ML-r2SCAN+rVV10 gives the SiC₂N₄(110) (Pn-3m)/Ca₄Bi₂O(001) (I4/mmm) interface (remark: this method failed a lab check) an interfacial work of separation of 0.40 J/m².
ML-r2SCAN+rVV10 gives the Hf₂N₂S(0001) (P-3m1)/Ag₂SO₄(001) (Fddd) interface (remark: this method failed a lab check) an interfacial work of separation of 1.11 J/m².
ML-r2SCAN+rVV10 gives P63/mmc Ta4AlC3(0001) on Fm-3m Rb2SnCl6(111) (remark: this method failed a lab check) an interfacial work of separation of 1.70 J/m².
ML-r2SCAN+rVV10 predicts that the BaMg₂Sb₂(10-11) (P-3m1)/Ba₃P₁₄(10-1) (P2₁/c) interface (remark: this method failed a lab check) has an interfacial work of separation of 0.36 J/m².
ML-r2SCAN+rVV10 predicts that the Ni₂Si(001) (Pnma)/ZrSe₃(001) (P2₁/m) interface (remark: this method failed a lab check) has an interfacial work of separation of 1.29 J/m².
ML-r2SCAN+rVV10 predicts that the ScAs(100) (Fm-3m)/Na₂O(110) (Fm-3m) interface (remark: this method failed a lab check) has an interfacial work of separation of 1.10 J/m².
ML-r2SCAN+rVV10 gives the TiAl₃(112) (I4/mmm)/Ge₄As₂Te₇(0001) (R-3m) interface (remark: this method failed a lab check) an interfacial work of separation of 0.99 J/m².
ML-r2SCAN+rVV10 gives P-3m1 La2O2S(0001) on Pm-3m ErMg(100) (remark: this method failed a lab check) an interfacial work of separation of 1.63 J/m².